The numbers that follow are not calculations or measurements: all are machine-learned estimates of what the specified method would give. Some random noise has been added.

Property: segregation energy per dopant atom; system: Pd at an interstitial site at the buried interface of amorphous Y0.8Al0.2O1.5-covered Si(001) (remark: an idealized interface; a learned potential made the glass); ML-estimated r²SCAN value: -0.70 eV.
The ML-estimated r²SCAN number for the interface segregation energy of P at a site normally held by Si located at the Si(001)/RhBi boundary (remark: an idealized interface) is -0.7 eV.
For Ga substituting for Si at an interface site in the ZrOs/Si(001) stack (remark: an idealized interface), ML-estimated r²SCAN gives the interface segregation energy as -0.79 eV.
For an interface between V3Sn and Si(110) containing B at an interstitial site (remark: an idealized interface), the segregation energy (minimum dopant energy over interface sites minus its energy within the semiconductor) expected from ML-estimated r²SCAN is -3.3 eV.
